monoclinic Ta₂Ca₂O₇ (C2/m, #12) by ML-r²SCAN -> effective mass of electrons 2.5 mₑ
KLiAg2Cl4 (Pmn21) by ML-r²SCAN+rVV10 -> effective mass of electrons 0.4 mₑ
tetragonal NbFeRa₂O₆ (I4/mmm, #139) by ML-r²SCAN+U -> effective mass of electrons 1.9 mₑ
monoclinic TaSnLa₂O₆ (P2₁/c, #14) by ML-r²SCAN+U -> effective mass of electrons 2.4 mₑ
rhombohedral ordered Ca₀.₅Ba₀.₅Br₂ (R3̄m, #166) by ML-r²SCAN+rVV10 -> effective mass of electrons 0.8 mₑ
tetragonal CoMgSiO₄ (P4₁22, #91) by ML-r²SCAN+U -> effective mass of electrons 19 mₑ
Fr2LiLuCl6 (Fm-3m) by ML-r²SCAN+rVV10 -> effective mass of electrons 1.5 mₑ
Ba2Ga2O(BO3)2 (P21/c) by ML-r²SCAN -> effective mass of electrons 1.0 mₑ
Mn3Ga4Pt6O24 (P-1) by ML-r²SCAN+U -> effective mass of electrons 4 mₑ
triclinic C₈H₇BaNO₅ (P1̄, #2) by ML-HSE06 with spin-orbit coupling where it matters, over all directions -> effective mass of electrons 6 mₑ
rhombohedral BaCaSe₂O₈ (R3̄, #148) by ML-r²SCAN -> effective mass of electrons 0.6 mₑ
monoclinic Al₂NiLiO₄ (Pm, #6) by ML-r²SCAN+U -> effective mass of electrons 2.7 mₑ